At the ML-r²SCAN level, ordered Hf2In0.5Al0.5 (No. 12) shows a formation energy of -0.23 eV/atom.